Surrogate-model predictions

{"compound": "wurtzite GaN", "system": "vacancy of N next to interstitial Be", "method": "estimated HSE06", "remark": "shallow levels aren't counted", "transition level above valence band (+3/+1) [eV]": 1.56}
{"compound": "ZrO2", "system": "Hf on interstitial sites [+4], tetragonal", "method": "estimated HSE06", "migration barrier [eV]": 2.77}
{"compound": "β-Si3N4", "system": "La on the Si sublattice adjacent to a single Nb atom replacing Si", "method": "ML-predicted HSE06", "binding energy (attraction positive) for La_Si(+1) + Nb_Si(+1) → La_Si–Nb_Si(+2) [eV]": 0.24}
{"compound": "Si2N2O", "system": "Bi_int in charge state +1, orthorhombic", "method": "ML-predicted HSE06", "migration barrier [eV]": 0.98}
{"compound": "4H-SiC", "system": "Ag on C's site next to interstitial O", "method": "surrogate HSE06", "complex binding energy for total charge +2 [eV]": 1.39}
{"compound": "Si", "space_group": "Fd-3m", "system": "mobile interstitial Sb in the -1 charge state, diamond-cubic", "method": "ML-HSE06", "energy barrier for diffusion (excluding formation) [eV]": 0.86}
{"compound": "alpha-Al2O3", "space_group": "R-3c", "system": "complex of B on the Al site and Zr substituting for Al", "method": "estimated HSE06", "binding energy of the complex formed via B_Al(0) + Zr_Al(+1) → B_Al–Zr_Al(+1) [eV]": 0.5}
{"compound": "β-Ga2O3", "system": "C-on-O substitution directly beside one Mo atom in place of a host Ga atom", "method": "ML-HSE06", "remark": "shallow levels aren't counted", "+4/+3 charge-state transition energy above the VBM [eV]": 1.63}